These calculated values have been blurred a little, so none is exact

hafnon, HfSiO4, La_Hf-V_O pair / approximate HSE06 / binding energy (positive if they attract) (La_Hf(-1) + v_O(+2) → La_Hf–v_O(+1)) 1.57 eV
cubic CaF2, Y at a Ca site beside substitutional La on the Ca sublattice / approximate HSE06 / Fermi-level-dependent binding energy at mid-gap -0.56 eV
monoclinic HfO2, Zr substituting for Hf as a nearest neighbour of a single Y atom replacing Hf / approximate HSE06 (remark: the host may rearrange around Y_Hf(+1)) / reaction energy gain for Y_Hf(+1) + Zr_Hf(0) → Y_Hf–Zr_Hf(+1) 0.18 eV
zinc-blende SiGe, first-neighbour pair formed by substitutional B on the Si site and the B_Si substitutional defect, an ordered alloy / approximate HSE06 (remark: B_Si–B_Si(-2) can rearrange into a lower defect; B_Si(-1) can rearrange into a lower defect) / complex binding energy for total charge -2 -0.26 eV
wurtzite AlN (space group P63mc), Ca on Al's site next to Hf on Al's site / approximate HSE06 / E(0/-1) − E_VBM 4.83 eV
silicon, Al at a Si site next to a Sn_Si substitution / approximate HSE06 (remark: Al_Si–Sn_Si(0) may not be converged) / 0/-1 level below the conduction band minimum 1.65 eV
Hf0.5Zr0.5O2 in hafnia's polar orthorhombic form, with Hf and Zr in alternate (001) planes, Ti substituting for Hf directly beside the Sc-on-Hf substitution / approximate HSE06 / -1/-2 level below the conduction band minimum 1.74 eV
orthorhombic Si2N2O, C_N-V_N pair / approximate HSE06 (remark: C_N–v_N can rearrange into a lower defect; v_N(0) can rearrange into a lower defect; v_N can rearrange into a lower defect) / complex binding energy for total charge -1 0.7 eV
cubic Sc2O3, nearest-neighbour pair of a single F atom replacing O and an empty Sc lattice site / approximate HSE06 (remark: at or just beyond a band edge in HSE06) / ε(-2/-4) above the valence band maximum 6.07 eV
NiSi2, H(i), fluorite-type / approximate r2SCAN (remark: The final single points moved r2SCAN's barrier by +0.24 eV, so it depends on the k-points, or on which electronic state a run finds) / energy barrier for diffusion (excluding formation) (in all three dimensions) 0.55 eV
theta-Al2O3 (space group C2/m), H atom at an interstitial site beside Si substituting for Al / approximate HSE06 / energy gain upon Si_Al(+1) + H_i(-1) → Si_Al–H_i(0) 0.96 eV
bixbyite In2O3, Si on In's site next to a vacancy of In / approximate HSE06 (remark: the host may rearrange around Si_In–v_In(+1)) / +1/-2 ionization level above the VBM 1.63 eV
hexagonal La2O3, vanadium interstitial migration, net charge +5 / approximate r2SCAN (remark: The lowest form's or the saddle's largest moves, in the smaller cell and then in HSE06, add up to over 0.8 Å, so HSE06's value is less sure) / ΔEm for migration in the (0 0 1) plane 1.14 eV
β-Si3N4, interstitially diffusing Cr carrying total charge +2, unpaired electrons: 4 / approximate r2SCAN / kinetic barrier to long-range diffusion (along [0 0 1]) 0.19 eV
β-Ga2O3, C on the O sublattice directly beside Mg occupying one Ga site / approximate HSE06 (remark: the host may rearrange around C_O–Mg_Ga(+1)) / ε(+1/0) referenced to the valence band edge 3.48 eV
monoclinic ZrO2, H atom at an interstitial site / approximate HSE06 / transition level above valence band (+1/-1) 3.83 eV